ML-r2SCAN+rVV10 gives cubic MgS(100)/trigonal SiO₂(10-10), coincidence cell 2 (remark: this method failed a lab check) an interface separation energy of 1.81 J/m². ML-DFT (r2SCAN) gives a dilute Au solute in Ti (Pm-3n) a dissolution energy from the elemental solute of -1.51 eV. ML-r2SCAN+rVV10 predicts that C₁₈H₂₀N₂O₁₄S₂ (P-1) has a hole mass of 9.3 m_0. ML-DFT (r2SCAN) predicts that AlO₈TaZr₂ (I-42m) has an ion-clamped dielectric constant (r²SCAN) of 4.88. ML-r2SCAN+rVV10 gives Cl₆RbSrY (P-1) a me* of 5.4 m_0. ML-r2SCAN with hybrid band edges predicts that InGaAs₂ with an a-Lu₀.₆Y₀.₄O₀.₉₁N₀.₃₉ overlayer (remark: a learned potential made the glass; this method failed a lab check) has a conduction-band offset ΔEc (Lu₀.₆Y₀.₄O₀.₉₁N₀.₃₉ relative to InGaAs₂) of 2.04 eV. ML-hybrid DFT (HSE06) gives O₁₂PtRb₂W₃ (R-3m) an estimated band gap of 2.85 eV. ML-DFT (r2SCAN) predicts that Ag₈Au₃Ir₇Mo₇Te₂₈ (Cmmm) has a direction-averaged coefficient of linear thermal expansion (CLTE) at 300 K of 8.2 ppm/K. ML-hybrid DFT (HSE06) predicts that C on P's site in CaIn2P2 (P63/mmc) (remark: further charges may be stable) has an ε(0/−) − Ev of 0.00 eV. ML-HSE06 + SOC predicts that the In₀.₀₆₂₅Al₀.₉₃₇₅As₀.₃₁₂₅Sb₀.₆₈₇₅/Zn₀.₃₁₂₅Cd₀.₁₈₇₅Mg₀.₅Se heterojunction on GaSb(110) (remark: this method failed a lab check) has a conduction band offset Ec(Zn₀.₃₁₂₅Cd₀.₁₈₇₅Mg₀.₅Se) − Ec(In₀.₀₆₂₅Al₀.₉₃₇₅As₀.₃₁₂₅Sb₀.₆₈₇₅) of -0.73 eV. ML-DFT (r2SCAN) predicts that the (10-1) face of In₅MoZr₆ (P2/m) has a γ_surf of 1.42 J/m². ML-DFT (r2SCAN) predicts that melt-quenched amorphous Si₀.₆₅Ti₀.₂₃Sr₀.₁₂O₁.₈₈ (remark: a learned potential made the glass) has an estimated Eg (with band tails) of 3.32 eV. ML-RPBE predicts that the (310) face of AuMo₄ (I4/m) has a RPBE-calculated hydrogen adsorption energy ΔE_H* of -0.63 eV. ML-r2SCAN+rVV10 predicts that amorphous Ni85B15 oxynitride with 80% N (remark: a learned potential made the glass) has an E of 108 GPa. ML-r2SCAN+rVV10 predicts that a-Sn0.64Ga0.19W0.17O2.075 (remark: a learned potential made the glass) has an energy of formation of -1.87 eV per atom. ML-RPBE gives the (10-10) face of Ga₃Sc₅Zn (P6₃/mcm) a RPBE-calculated hydrogen adsorption energy ΔE_H* of -1.06 eV. ML-r2SCAN with HSE06 band edges gives a film of ZrGe on GaN(10-10) (remark: this method failed a lab check) an n-SBH of 0.77 eV. ML-r2SCAN+rVV10 gives Sc2Cr2CuMoAs4 (Cm) an estimated band gap of 0.00 eV. ML-r2SCAN with HSE06 band edges gives a N atom occupying an O lattice site in O₈SrV₂Zn₂ (P-1) (remark: further charges may be stable) an ε(+/0) − Ev of 1.43 eV. ML-RPBE predicts that the (331) surface of NaTi2Se4 (Fd-3m) has a RPBE-calculated carbon adsorption energy ΔE_C* of 3.84 eV. ML-DFT (r2SCAN) predicts that melt-quenched amorphous In₀.₅₄P₀.₂₃Sn₀.₂₃O₁.₈₄ (remark: a learned potential made the glass) has a static dielectric constant ε0 of 12.7. ML-r2SCAN+rVV10 predicts that melt-quenched amorphous Si₀.₈₂Zn₀.₁Al₀.₀₈Ox (remark: a learned potential made the glass) has an E of 66 GPa. ML-r2SCAN+rVV10 gives HIK₂S (P2₁/m) a hole mass of 3.04 m_0. ML-r2SCAN+rVV10 gives I-4 ZnAl2Te4(001) on P-43m Cu3VS4(110), fit 2 (remark: this method failed a lab check) an interface separation energy of 0.80 J/m². ML-DFT (r2SCAN) gives Al₂As₂GaO₂₀Sc₇ (P-1) a hole mass of 4.2 m_0. ML-BEEF-vdW, on RPBE's structures predicts that the (201) face of CrIr₂Ti₃ (Cmmm) has a BEEF-vdW adsorption energy of HCOO of -3.11 eV. ML-r2SCAN with HSE06's shift predicts that melt-quenched amorphous Nb₀.₇₂Ti₀.₂₈O₂.₃₆ (remark: a learned potential made the glass; this method failed a lab check) has an estimated Tauc band gap of 4.11 eV. ML-r2SCAN+U predicts that Te₅V₃ (P1) (remark: without LO-TO splitting) has a highest phonon wavenumber at q = 0 (without LO–TO splitting) of 265 cm^-1. ML-DFT (r2SCAN) predicts that melt-quenched amorphous Fe₀.₄₉B₀.₄₄C₀.₀₇ (remark: a learned potential made the glass) has an energy of formation of 0.06 eV per atom. ML-DFT (r2SCAN) gives C₆Hf₅Mo₄Si₂Ta (Pm) a plasma frequency ωp of 3.09 eV. ML-DFT (r2SCAN) predicts that Al₃NiPd₂Sr₃ (P-62m) has an estimated band gap of 0.00 eV. ML-r2SCAN+rVV10 with HSE06 band edges predicts that rhombohedral LaAlO₃(10-14) covered by AlB2-type YSi₂(10-10) (remark: this method failed a lab check) has an n-SBH of 1.24 eV.